ML estimates for real and hypothetical materials (not simulated directly):

ML-r2SCAN+rVV10 run on cubic Bi4LaIO10 (space group Pa-3) finished: vibrational Helmholtz energy A_vib at 200 K = 31.3 meV atom⁻¹
ML-r2SCAN+U run on InMoO4 (space group P21/c) finished: vibrational Helmholtz energy A_vib at 200 K = 56.8 meV atom⁻¹
ML-r2SCAN+U run on cubic Rb2NaMoF6 (rubidium sodium molybdenum fluoride) (space group Fm-3m) finished: vibrational Helmholtz energy A_vib at 200 K = 16.1 meV atom⁻¹
ML-r2SCAN run on orthorhombic Nb6Sc4SiB (space group Pmm2) finished: vibrational Helmholtz energy A_vib at 200 K = 17.9 meV atom⁻¹
ML-r2SCAN run on monoclinic Cr2RbS4 (chromium rubidium sulfide) (space group C2/m) finished: vibrational Helmholtz energy A_vib at 200 K = 20.3 meV atom⁻¹
ML-r2SCAN run on BaLi2NpIrF13 (space group P21/c) finished: vibrational Helmholtz energy A_vib at 200 K = 35.2 meV atom⁻¹
ML-r2SCAN run on tetragonal Hf2Sb (hafnium antimonide) (space group I4/mmm) finished: vibrational Helmholtz energy A_vib at 200 K = -9.0 meV atom⁻¹
ML-r2SCAN run on hexagonal Sr2MnBa2As2O2 (space group P-62m) finished: vibrational Helmholtz energy A_vib at 200 K = 2.0 meV atom⁻¹
ML-r2SCAN run on hexagonal LaNb7O19 (lanthanum niobium oxide) (space group P-6c2) finished: vibrational Helmholtz energy A_vib at 200 K = 57.6 meV atom⁻¹
ML-r2SCAN run on hexagonal InCaAsO (space group P6_3mc) finished: vibrational Helmholtz energy A_vib at 200 K = 16.1 meV atom⁻¹
ML-r2SCAN+U run on triclinic FeLaF5 (iron lanthanum fluoride) (space group P-1) finished: vibrational Helmholtz energy A_vib at 200 K = 24.5 meV atom⁻¹
ML-r2SCAN run on rhombohedral Sc6TeO12 (space group R-3) finished: vibrational Helmholtz energy A_vib at 200 K = 64.7 meV atom⁻¹
ML-r2SCAN run on rhombohedral Sr6HoSmB6O18 (space group R-3) finished: vibrational Helmholtz energy A_vib at 200 K = 72.7 meV atom⁻¹
ML-r2SCAN+rVV10 run on orthorhombic SnAg2Te2S (space group Cmc2_1) finished: vibrational Helmholtz energy A_vib at 200 K = -20.5 meV atom⁻¹
ML-r2SCAN+U run on AgGaO2 (space group R3m) finished: vibrational Helmholtz energy A_vib at 200 K = 42.3 meV atom⁻¹
ML-r2SCAN+U run on tetragonal LaNiInO6 (lanthanum nickel indium oxide) (space group P4bm) finished: vibrational Helmholtz energy A_vib at 200 K = 50.0 meV atom⁻¹
ML-r2SCAN+rVV10 run on trigonal BaCa2As2 (barium calcium arsenide) (space group P-3m1) finished: vibrational Helmholtz energy A_vib at 200 K = -4.2 meV atom⁻¹
ML-r2SCAN+U run on monoclinic K2SrNiC6O12 (space group Cm) finished: vibrational Helmholtz energy A_vib at 200 K = 92.3 meV atom⁻¹
ML-r2SCAN run on orthorhombic Ni-Ga compound Ni2Ga (space group Pnma) finished: vibrational Helmholtz energy A_vib at 200 K = 16.0 meV atom⁻¹
ML-r2SCAN+U run on monoclinic Ca2MnF6 (calcium manganese fluoride) (space group P2_1/c) finished: vibrational Helmholtz energy A_vib at 200 K = 30.9 meV atom⁻¹
ML-r2SCAN+U run on cubic MnCo2O4 (manganese cobalt oxide) (space group Fd-3m) finished: vibrational Helmholtz energy A_vib at 200 K = 72.0 meV atom⁻¹
ML-r2SCAN+U run on rhombohedral RbZrF6 (rubidium zirconium fluoride) (space group R-3) finished: vibrational Helmholtz energy A_vib at 200 K = 13.0 meV atom⁻¹
ML-r2SCAN run on triclinic Ag2AlMn2Se6 (silver aluminum manganese selenide) (space group P1) finished: vibrational Helmholtz energy A_vib at 200 K = -6.7 meV atom⁻¹
ML-r2SCAN+U+rVV10 run on triclinic Fr16Sr3Mn9F40 (francium strontium manganese fluoride) (space group P-1) finished: vibrational Helmholtz energy A_vib at 200 K = 3.2 meV atom⁻¹